{"formula": "BaF₅La", "sg": "C2/c", "case": "La-site Mg", "xc": "ML-r2SCAN with HSE06 band edges", "remark": "further charges may be stable", "(+/0) charge transition level above the VBM [eV]": 1.55}
{"formula": "Zn2BeTe3", "sg": "Cmc21", "case": "interstitial Te", "xc": "ML-HSE06", "remark": "further charges may be stable", "(+/0) charge transition level above the VBM [eV]": 0.29}
{"formula": "K6Si2O7", "sg": "P21/c", "case": "I on O's site", "xc": "ML-HSE06", "remark": "further charges may be stable", "(+/0) charge transition level above the VBM [eV]": 3.98}
{"formula": "LaN₃Sc₂", "sg": "I4̄2m", "case": "interstitial Sc", "xc": "ML-HSE06", "remark": "further charges may be stable", "(+/0) charge transition level above the VBM [eV]": 1.69}
{"formula": "Be2Si2As3Sb", "sg": "C2", "case": "Sb vacancy", "xc": "ML-DD-RSH-CAM", "remark": "further charges may be stable", "(+/0) charge transition level above the VBM [eV]": 0.50}
{"formula": "Ag₂AsCuO₄", "sg": "P1", "case": "Cu-site Mg", "xc": "ML-r2SCAN with HSE06 band edges", "remark": "further charges may be stable", "(+/0) charge transition level above the VBM [eV]": 0.98}
{"formula": "argyrodite-type Ag₇S₆Ta", "sg": "Pc", "case": "S-site F", "xc": "ML-r2SCAN with HSE06 band edges", "remark": "further charges may be stable", "(+/0) charge transition level above the VBM [eV]": 1.64}
{"formula": "K4InGaSe9", "sg": "R3m", "case": "Sn on In's site", "xc": "ML-r2SCAN+rVV10 with HSE06 band edges", "remark": "further charges may be stable", "(+/0) charge transition level above the VBM [eV]": 1.21}
{"formula": "BeHgTe₂", "sg": "Pna2₁", "case": "Te-on-Hg antisite defect", "xc": "ML-DD-RSH-CAM", "remark": "further charges may be stable", "(+/0) charge transition level above the VBM [eV]": 0.38}
{"formula": "B₂CsO₆Ta", "sg": "Pmn2₁", "case": "O-site N", "xc": "ML-HSE06", "remark": "further charges may be stable", "(+/0) charge transition level above the VBM [eV]": 0.71}
{"formula": "Au₃P₇Sn", "sg": "P2₁/m", "case": "P-site Ge", "xc": "ML-r2SCAN with HSE06 band edges", "remark": "further charges may be stable", "(+/0) charge transition level above the VBM [eV]": 0.01}
{"formula": "orthorhombic BiO₄V", "case": "H interstitial defect", "xc": "ML-DD-RSH-CAM", "remark": "further charges may be stable", "(+/0) charge transition level above the VBM [eV]": 2.24}